Approximate values: calculated results with some random noise added.

Our approximate r2SCAN+rVV10 with HSE06 band edges estimate of the valence band discontinuity ΔE_v (positive if higher in ZnPS3) for a SnSe/ZnPS3 heterobilayer (remark: this method failed a lab check: barrier for holes) is -1.92 eV.
If approximate HSE06 is used for a nearest-neighbor N_{O}–Mg_{Zr} pair in monoclinic zirconia (remark: Mg_Zr–N_O(+5) has rearranged away from the named sites; Mg_Zr–N_O(+5) may not be converged), the resulting (3+/5+) thermodynamic transition level above the valence band edge is 0.91 eV.
Here the [0 1 0] migration barrier for vacancy-mediated aluminum diffusion on the gallium sublattice in β-gallium oxide (3- charge state) (remark: r2SCAN's barrier changed by -0.31 eV from the smaller supercell to the larger, so it may not be converged in the cell's size) is given by approximate r2SCAN as 1.97 eV.
We report the approximate HSE06 metastable (0/+) thermodynamic transition level below the conduction band edge for F on O's site next to Zr on Si's site in α-quartz SiO2 (P3221) as 2.2 eV.
Based on approximate r2SCAN with HSE06 band edges, the electron Schottky barrier for the interface between Ir2Si and Si(100), with As segregation (remark: this method failed its lab check) is estimated at about 0.82 eV.
The approximate HSE06 (VASP, unrelaxed) number for the change in electron Schottky barrier height of Ga_Si at the a-Ti0.50Si0.50/Si contact (sample 6, plane 1, site 3, neighbours: 4 Ti, 2 Si) is about 0.15 eV.
Q: What is the approximate r2SCAN+rVV10 with HSE06 band edges conduction band discontinuity ΔE_c (positive if higher in HfSe2) for a HfSe2/MoSe2 heterobilayer? A: about -0.89 eV.
The approximate r2SCAN upper bound on the 3D migration barrier for Pd migration by the interstitial mechanism in InGaAs2 (P-4m2, ordered zinc-blende, charge 0) is 0.4 eV.
Using approximate HSE06, we find that the valence band discontinuity ΔE_v (positive if higher in Ge) for the Ge/Si(001) interface is 0.8 eV.
For the binding energy of the complex (neutral pair from neutral constituents, positive if bound) of a nearest-neighbor O_{C}–Ge_{C} pair in diamond (carbon), approximate HSE06 yields 2.10 eV.
The short answer is that the approximate PBE0 (3−/−) thermodynamic transition level above the valence band edge for a nearest-neighbor N_{O}–Ca_{Zr} pair in baddeleyite (zirconia) (remark: Ca_Zr–N_O(-1) has rearranged away from the named sites; the host may rearrange around Ca_Zr–N_O(-1)) is 2.47 eV.
Q: What is the approximate r2SCAN+rVV10 with HSE06 band edges valence band discontinuity ΔE_v (positive if higher in Y2Ge2O7) for a P4_32_12 Y2Ge2O7(001)/R-3m SrNiF6(10-10) stack? A: about 2.19 eV.
Checked the approximate r2SCAN+rVV10 work of separation W_sep for a film of R3m CsGeI3(11-20) on Ia-3 In2O3(110) and got about 0.72 J/m^2.
In approximate r2SCAN, the band offset shift (Si0.75Ge0.25 − Si) associated with the Si0.75Ge0.25/Si(110) heterostructure with an interfacial Ge or Si atom replaced by C (0.6×10¹⁴ per cm²) (remark: the alloy is an ordered stand-in) is 0.02 eV.
The value we adopt for the approximate r2SCAN minimum computed energy of the pair at 4.23 Å relative to the pair at its shortest separation (total charge -3) of a nearest-neighbor La_{Zr}–C_{O} pair in monoclinic HZO (#7, an ordered alloy) is about -0.38 eV.
